Neural-network predictions for possibly hypothetical materials (not calculations)

We ran ML-r2SCAN on a Ga3V gate on Al2O3 (remark: a learned potential made the glass) and found that its unrelaxed work of separation is 0.7 J/m².
We ran an ML model of a learned potential on As18Se56S26 glass (at.%) and found that its density is 3.6 g/cm³.
We ran ML-r2SCAN on the (001) surface of Ca4Cd3ZnHf8O24 (P-1) and found that its surface energy is 1.0 J/m².
We ran ML-r2SCAN+rVV10 on CuSnO3 (Ibca) and found that its formation energy is -1.4 eV per atom.
When interstitial Li in Cu2Mg11S12 (R-3m) is calculated with ML-r2SCAN+rVV10 with HSE06 band edges (remark: further charges may be stable), the transition level above valence band (+1/0) is 3.0 eV.
When TlSc6O9F3 (P1) is calculated with ML-r2SCAN, the formation energy is -3.5 eV per atom.
When the (10-2) surface of Yb2SnTaO6 (C2/m) is calculated with ML-r2SCAN, the work function is 3.4 eV.
We ran ML-r2SCAN on the Ni(Au) alloy at 850 K and found that its free energy of segregation to grain boundaries is -0.6 eV.
We ran ML-r2SCAN on La3AlGa2Ni3Sn4Pd (P3m1) and found that its formation energy is -0.7 eV per atom.
We ran ML-r2SCAN+rVV10 on In2O3–P2O5–WO3 glass (86.4 mol% In2O3, 7.8 mol% P2O5, 5.8 mol% WO3) (remark: a learned potential made the glass) and found that its Young's modulus is 99 GPa.
We ran ML-r2SCAN+D4 on the (01-11) surface of LiGaAs (P-3m1) and found that its surface energy is 0.6 J/m².
When FeHPO3·2H2O (P212121) is calculated with ML-r2SCAN+U (remark: without LO-TO splitting), the highest zone-center phonon frequency is 3558 cm⁻¹.
We ran ML-r2SCAN on a crystalline HfNbN2 gate on HfSiO4 (remark: a learned potential made the glass; this method failed a lab check) and found that its effective work function is 4.8 eV.
We ran ML-HSE06 on Si2As7Se91 glass (at.%) (remark: a learned potential made the glass) and found that its estimated gap without tail states is 2.2 eV.
We ran an ML model of a learned potential on Ta2O5–Ga2O3–SrO–Sc2O3 glass (34.2 mol% Ta2O5, 23.1 mol% Ga2O3, 29.1 mol% SrO, 13.7 mol% Sc2O3) and found that its density is 5.8 g/cm³.
We ran ML-r2SCAN+rVV10 on Al0.87La0.13O0.81N0.46 glass (remark: a learned potential made the glass) and found that its formation energy is -2.6 eV/atom.
We ran ML-HSE06 on the (121) surface of Cs2PbSi (I41/a) (from the bulk band edges) and found that its ionization potential is 2.3 eV.
We ran ML-r2SCAN+rVV10 with HSE06 band edges on β-Mo2N(101) on top of cubic Gd2O3(110) (remark: this method failed a lab check; 4f levels left out) and found that its electron barrier is 1.3 eV.
We ran an ML model of a dielectric-dependent hybrid + SOC on NaNbO3/BiYO3, pseudomorphic on LaAlO3(001) (remark: this method failed a lab check) and found that its electron barrier from the first layer into the second is 1.4 eV.
We ran ML-HSE06 on MgGa9ZrO15(BO3) (P21/c) and found that its estimated band gap is 4.7 eV.
When the (001) surface of TaCuSiAs (P4/nmm) is calculated with ML-RPBE, the adsorption energy of H by RPBE is -0.2 eV.
We ran ML-DD-RSH-CAM on a native K interstitial (K_i) in KGe3As3 (Pnma) (remark: further charges may be stable) and found that its transition level above valence band (+1/0) is 1.4 eV.
When BaPd2AuSi (I4mm) is calculated with ML-r2SCAN, the formation energy is -0.7 eV per atom.
We ran ML-r2SCAN+rVV10 on AlB2-type YSi2(10-10)/tetragonal Co2B(110) (remark: this method failed a lab check) and found that its work of separation is 4.4 J/m².
We ran ML-r2SCAN on Ni and Pd on each other's sites in NiPdP (P-62m) (charge: 0) and found that its energy to exchange two nearby atoms is 0.4 eV.
When a V(110) contact to 1L GeSe is calculated with ML-r2SCAN+rVV10 with HSE06 band edges (remark: this method failed a lab check), the electron barrier is 1.0 eV.
When a stack of two Bi monolayers is calculated with ML-r2SCAN+rVV10 (remark: this method failed a lab check), the work of separation is 0.37 J/m².
When Fm-3m CeO2(111) on Fm-3m Pb(111), fit 3 is calculated with ML-r2SCAN+rVV10 (remark: this method failed a lab check), the work of separation is 0.8 J/m².
When bilayer InS is calculated with ML-r2SCAN+rVV10 (remark: this method failed a lab check), the work of separation is 0.24 J/m².
When LiCoB4 (Pbam) is calculated with ML-r2SCAN, the estimated band gap is 0.0 eV.
We ran ML-HSE06 on ThSi3O8 (P2/c) and found that its electronic permittivity is 2.9.
When Ge11Sb9Te29Se51 glass (at.%) is calculated with ML-r2SCAN+rVV10 (remark: a learned potential made the glass), the density is 4.9 g/cm³.